According to ML-r²SCAN+rVV10, amorphous 44.2ZnO–39.5SiO₂–16.3Ga₂O₃ (mol%) (remark: a learned potential made the glass) has a dens. of 4.09 g/cc.

According to ML-r2SCAN, a (010) slab of AuCuGa in #40 has an E_vac − EF of 4.70 eV.

At the ML-r2SCAN level, Ba₆Ca₃Cu₆Pb₃S₃₂Sb₂Sn₆ in #146 shows a r2SCAN-BTE orientationally averaged lattice thermal conductivity at 300 K in the isotopically pure limit of 0.43 W/m-K.

According to ML-r2SCAN, HfLi₄S₆Zr in #12 has a G-modulus of 34.2 GPa.

According to an ML model of the study of adsorption in HSE06 (starting from r²SCAN+rVV10's structures), a (101̄1) slab of AgBi₉Li₂₆ in #157 has an E_ads(S) from HSE06 of -1.32 eV.

At the ML-r²SCAN with hybrid band edges level, the GaN–amorphous Si₀.₆B₀.₄O₁.₈ interface (remark: a learned potential made the glass; this method failed a lab check) shows an electron tunneling barrier of 4.38 eV.

At the ML-r2SCAN level, a (111) slab of B₄MgO₁₀Tl₂ in #14 shows an E_surf of 1.00 J/m².

At the ML-r2SCAN level, a (101) slab of Pt₅W₂Zn₂ in #139 shows an E_surf of 2.19 J/m².

At the ML-r2SCAN level, a Hf/c-BN(110) stack shows an interface energy per unit area of 1.33 J/m².

According to ML-r²SCAN+rVV10, the (111) surface of GdO(NO3) in Cmme has an ionization energy of 7.30 eV.

According to an ML model of a dielectric-dependent hybrid + SOC, the CaSnO₃/BaSn₀.₂₅Ti₀.₇₅O₃ interface on KNb₀.₅Sb₀.₅O₃(001) (remark: this method failed a lab check) has an Ev(first layer) - Ev(second layer) of -0.73 eV.

According to ML-HSE06, amorphous Ge₂₁Sb₅Se₇₄ (remark: a learned potential made the glass) has a predicted band gap excluding tail states of 2.28 eV.

According to ML-DD-RSH-CAM, H in an interstitial position in AsRhSb in #14 (remark: further charges may be stable) has a transition level ε(+/0) measured from the VBM of 0.41 eV.

According to ML-r²SCAN+rVV10, AsBr₂ClY₂ in #12 (at 300 kelvin) has a lattice contribution to thermal conductivity in the isotopically pure limit of 2.57 W/m-K.

According to ML-r²SCAN+rVV10, TiGe3Se6 in P63mc has a heat of formation of -0.50 eV atom⁻¹.

At the ML-r2SCAN level, Na4Sr2Y2Mg7Ge2N12 in P-1 shows a heat of formation of -0.81 eV atom⁻¹.